Rough figures, taken from calculations and perturbed at random

{"compound": "2H-MoS2", "space_group": "P63/mmc", "system": "P on S's site next to Se on S's site", "method": "approximate HSE06", "remark": "P_S–Se_S(-1) has its parts in two layers", "binding energy (positive if they attract) (Fermi level at the valence band's top) [eV]": 0.12}
{"compound": "wurtzite GaN", "space_group": "P63mc", "system": "As on N's site next to Cd on Ga's site", "method": "approximate HSE06", "remark": "As_N–Cd_Ga can rearrange into a lower defect", "binding energy (positive if they attract) (As_N(+1) + Cd_Ga(0) → As_N–Cd_Ga(+1)) [eV]": 0.8}
{"compound": "monoclinic HfO2", "system": "Ta–Al complex (TaHf–AlHf)", "method": "approximate HSE06", "remark": "the host may rearrange around Al_Hf–Ta_Hf(+2); the host may rearrange around Al_Hf(+1)", "binding energy (positive if they attract) (Al_Hf(+1) + Ta_Hf(+1) → Al_Hf–Ta_Hf(+2)) [eV]": 0.14}
{"compound": "ZnTe", "system": "Zn-site Al (AlZn)", "method": "approximate HSE06", "remark": "at or just beyond a band edge in HSE06", "transition level above valence band (+1/-1) [eV]": 2.67}
{"compound": "Si", "system": "Cu–C complex (Cu_i–C_Si)", "method": "approximate HSE06", "remark": "the host may rearrange around C_Si–Cu_i(-1)", "binding energy (positive if they attract) (C_Si(0) + Cu_i(0) + e⁻ → C_Si–Cu_i(-1)) [eV]": 0.21}
{"compound": "zinc-blende SiGe", "system": "vacancy–P complex (VSi–PSi), alloy in an ordered configuration", "method": "approximate HSE06", "remark": "P_Si–v_Si(-1) can rearrange into a lower defect; P_Si–v_Si can rearrange into a lower defect", "transition level above valence band (0/-1) [eV]": 0.39}
{"compound": "GaSb", "system": "H–H complex (H_i–H_i)", "method": "approximate HSE06", "binding energy (positive if they attract) (Fermi level at the valence band's top) [eV]": 1.16}
{"compound": "β-Ga2O3", "system": "Hf–C complex (HfGa–CO)", "method": "approximate HSE06", "binding energy (positive if they attract) (C_O(-2) + Hf_Ga(+1) → C_O–Hf_Ga(-1)) [eV]": 0.59}